# A fitted model's guesses for real and hypothetical materials (not first-principles results)

- P4Se10 [P-1, no. 2]: ML-r2SCAN r2SCAN gap without the coupling 1.56 eV
- AgTi2 [Cmcm, no. 63]: ML-r2SCAN interband ε2 (0.75 eV) 45.9
- Be(BCl4)2 [P-4n2]: ML-r2SCAN and HSE06 largest longitudinal e 0.02 C/m²
- Ca2Ru7Si4 [Pmn21, no. 31]: ML-r2SCAN plasmonic quality −ε1/ε2 at 633 nm 0.08
- La7Al2CrPb3Se10 [P21/c]: ML-r2SCAN cohesive energy with spin-orbit coupling 4.58 eV/atom
- BaRh12B6 [R-3m, no. 166]: ML-r2SCAN unscreened plasma energy of free electrons 3.20 eV
- Ag3AuTe6 [R3, no. 146]: ML-r2SCAN+rVV10 reflectance (633 nm) 61.4 %
- MgSb2O4 [P42/mbc]: ML-r2SCAN hole polaron mass 4.5 m_e
- Ba3Sc2Sb4 [C2/m, no. 12]: ML-r2SCAN+rVV10 interband ε2 (1 eV) 5.37
- Ca2MnSn3Te6 [C2/m, no. 12]: ML-r2SCAN+rVV10 vibrational free energy (50 K) 16.1 meV/atom
- TiTa16B4C15 [P4/n, no. 85]: ML-r2SCAN states at Fermi level 0.258 per eV per atom
- Ti2RuGa3 [P63/mmc, no. 194]: ML-r2SCAN resistivity times mean free path 24.0 ×10⁻¹⁶ Ω m²